Output of a DFT surrogate for real and hypothetical materials (not first-principles results).

When tetragonal HfFe4Si2 (P42/mnm) is calculated with ML-r²SCAN, the ρλ product along the best axis is 13.9 ×10⁻¹⁶ Ω m².
We ran ML-r²SCAN on tetragonal Zr5Ni2Ru (I4/mcm) and found that its ρλ product along the best axis is 17.2 ×10⁻¹⁶ Ω m².
When orthorhombic Y3Zn2Si2 (Immm) is calculated with ML-r²SCAN, the ρλ product along the best axis is 16.3 ×10⁻¹⁶ Ω m².
We ran ML-r²SCAN on tetragonal TiVGe (P4/nmm) and found that its ρλ product along the best axis is 13.9 ×10⁻¹⁶ Ω m².
We ran ML-r²SCAN on hexagonal NaNi2SbAs2 (P63/mmc) and found that its ρλ product along the best axis is 13.7 ×10⁻¹⁶ Ω m².
When monoclinic LaGaCoCuRu (Cm) is calculated with ML-r²SCAN, the ρλ product along the best axis is 16.0 ×10⁻¹⁶ Ω m².
We ran ML-r²SCAN on NdMg7Ag15Sn7As2 (P3m1) and found that its ρλ product along the best axis is 19.0 ×10⁻¹⁶ Ω m².
We ran ML-r²SCAN on monoclinic Sc2AgSi (P21/m) and found that its ρλ product along the best axis is 15.0 ×10⁻¹⁶ Ω m².
We ran ML-r²SCAN on rhombohedral Li2YScGe2 (R3m) and found that its ρλ product along the best axis is 102 ×10⁻¹⁶ Ω m².
We ran ML-r²SCAN on tetragonal Pt2ZrGe (P42/nmc) and found that its ρλ product along the best axis is 18.1 ×10⁻¹⁶ Ω m².
When orthorhombic LaSmMg2Sb2 (Pmmm) is calculated with ML-r2SCAN+rVV10, the ρλ product along the best axis is 22.6 ×10⁻¹⁶ Ω m².
When monoclinic Y25Cu5Ni8Pd12 (Cm) is calculated with ML-r²SCAN, the ρλ product along the best axis is 20.1 ×10⁻¹⁶ Ω m².